Estimated by a model fitted to DFT

ML-estimated HSE06 predicts that the Al_Zr substitutional defect with a single Fe interstitial as its nearest neighbour in monoclinic ZrO2 (remark: shallow levels aren't counted) has a CBM-referenced depth of ε(-1/-2) of 0.01 eV.
ML-predicted HSE06 predicts that the complex formed by a F interstitial and a vanadium interstitial in diamond cubic silicon (Fd$\bar{3}$m) (remark: shallow levels aren't counted) has a trap depth E$_c$ − E$_t$ (+/0) of 0.47 eV.
surrogate HSE06 gives a La atom occupying an Al site beside Ga at an Al site in wurtzite AlN (P63mc) a binding energy of the complex formed via Ga_Al(0) + La_Al(+2) → Ga_Al–La_Al(+2) of 0.05 eV.
surrogate HSE06 predicts that a complex of substitutional lutetium on the gallium sublattice and phosphorus at a nitrogen site in wurtzite GaN (P63mc) (remark: shallow levels aren't counted) has a transition level below conduction band (+4/+1) of 3.09 eV.
ML-HSE06 predicts that interstitial C beside a Sn atom occupying an Al site in rhombohedral LaAlO3 has a binding energy (positive if they attract) (Fermi level at the conduction band's bottom) of 0.59 eV.
surrogate HSE06 predicts that the H_i defect and C on the O sublattice on neighbouring sites in α-BeO (remark: shallow levels aren't counted) has a ε(+3/+1) measured down from the conduction band edge of 7.87 eV.
ML-HSE06 gives a complex of Se on the O site and a vacancy on the Mg site in periclase (MgO) (remark: shallow levels aren't counted) a +2/+1 charge-state transition energy above the VBM of 1.31 eV.
ML-predicted HSE06 predicts that Zn on Sc's site next to a vacancy of Sc in bixbyite Sc2O3 has an association energy for Zn_Sc(-1) + v_Sc(-3) → Zn_Sc–v_Sc(-4) of -0.48 eV.